Machine-learning estimates, not calculations

Ru(0001) (P63/mmc)/Ti3InN(100) (Pm-3m) stack
functional: surrogate r2SCAN+rVV10
separation work: 4.53 J/m2

Sn(100)/MgCO3(10−14) (calcite type)
functional: surrogate r2SCAN+rVV10
remark: this method failed a lab check: a work of adhesion's change between two substrates
ideal work of separation (W_sep): 0.33 J/m2

VRh3(100) (Pm-3m)/LaZn5(10-10) (P6/mmm) stack
functional: surrogate r2SCAN+rVV10
separation work: 3.89 J/m2

Pa-3 PtP2(110) on Pm-3m KTaO3(110)
functional: surrogate r2SCAN+rVV10
separation work: 1.38 J/m2

ZrRu(110) (Pm-3m)/HfH2(101) (I4/mmm) stack
functional: surrogate r2SCAN+rVV10
separation work: 2.94 J/m2

AgInS2(110) (I-42d)/Sc2Te3(001) (Fddd) stack
functional: surrogate r2SCAN+rVV10
separation work: 1.01 J/m2

P3121 BeF2(10-10) on R-3c GaF3(01-12)
functional: surrogate r2SCAN+rVV10
separation work: 1.91 J/m2

Ibam Ba2ZnAs2(110) on Pmc21 AlInN2(100) [wurtzite (11-20)]
functional: surrogate r2SCAN+rVV10
separation work: 0.97 J/m2

Pmn21 Te2SO7(010) on I-42d CuInTe2(001)
functional: surrogate r2SCAN+rVV10
separation work: 0.36 J/m2

Ca(100) (Fm-3m)/Sr2TiO4(110) (I4/mmm) stack
functional: surrogate r2SCAN+rVV10
remark: this method failed a lab check: work of separation
separation work: 1.15 J/m2

LuMg(100) (Pm-3m)/CsCl(100) (Pm-3m) stack
functional: surrogate r2SCAN+rVV10
remark: this method failed a lab check: work of separation
separation work: 0.64 J/m2

SrTl(110) (Pm-3m)/K3AuO(110) (Pm-3m) stack
functional: surrogate r2SCAN+rVV10
remark: this method failed a lab check: work of separation
separation work: 0.86 J/m2

P63/mmc Pt2Si3(10-10) on Pm-3m Ti3AlC(100)
functional: surrogate r2SCAN+rVV10
separation work: 2.84 J/m2

V(100) (Im-3m)/TiPtGe(110) (F-43m) stack
functional: surrogate r2SCAN+rVV10
remark: this method failed a lab check: work of separation
separation work: 3.55 J/m2

Al3Sc(111)/Al-terminated AlB2(0001) (aluminium diboride type)
functional: surrogate r2SCAN+rVV10
remark: this method has passed no lab check, and failed one on pairs that react
ideal work of separation (W_sep): 2.24 J/m2

Fm-3m Ir(100) on Pn-3m Ag2O(110)
functional: surrogate r2SCAN+rVV10
remark: this method failed a lab check: work of separation
separation work: 2.98 J/m2